Throughout this document, values are a machine-learned model's estimates of what the named functional would produce, not calculations or measurements. Some random noise has been added.

Evaluating the neutral-pair binding energy for one Sc atom in place of a host Si atom and a single Sc atom replacing Ge on neighbouring sites in SiGe with ML-HSE06 gives 2.1 eV.
For reference, the ML-HSE06 total binding energy (neutral cluster relative to all its separate neutral parts, positive if bound) for the vacancy-centred NS2V cluster in Ge is 6.1 eV.
We consider a dopant-vacancy complex of composition TeCV in germanium (remark: all defects neutral), for which the ML-HSE06 cumulative binding energy is 2.9 eV.
With exchange and correlation described by ML-HSE06, the total association energy (energy released when the vacancy and all dopants come together, all species neutral) for a monovacancy with three Ga and one Zn substituted in its first shell in germanium is about 2.6 eV.
For an interstitial W atom attached to a dopant-vacancy complex of composition NV in Ge (remark: all defects neutral), we find the ML-HSE06 stepwise interstitial binding energy to be 4.9 eV.
Within ML-HSE06, the binding energy (cost of moving the two defects far apart, all species neutral) for an extra Co atom between lattice sites with one C atom in place of a host Ge atom as its nearest neighbour in germanium comes to about 0.90 eV.
